# Surrogate-model predictions for materials that may not exist

ML-r2SCAN+U predicts that MnGaV4O12 (P1) has a modulus of rigidity of 30.5 GPa.
ML-r2SCAN+rVV10 predicts that P6/mmm HfB2(10-11) on R-3m CaCN2(01-12) (remark: this method failed a lab check) has a work of separation per unit area of 1.01 J/m².
an ML model of the study of adsorption in HSE06+D4 (starting from r2SCAN's structures) gives the (101) surface of Sr4Sn2N (I41/amd) an adsorption energy E_ads of CO calculated using HSE06 with the D4 dispersion correction of -1.60 eV.
ML-r2SCAN+rVV10 predicts that CuCoCr2Te6 (Imma) has an E_f of -0.28 eV per atom.